These calculated values have been blurred a little, so none is exact

Compound, Symmetry, System, Theory, Result
α-Al2O3, No. 167, pair made of Ca on the Al site and Ti on the Al site, approximate HSE, (1-/2-) double acceptor level above the valence band 6.71 eV
monoclinic ZrO2, -, pair made of Hf on the Zr site and Nb on the Zr site, approximate HSE, acceptor ionization energy (0/1-) 4.16 eV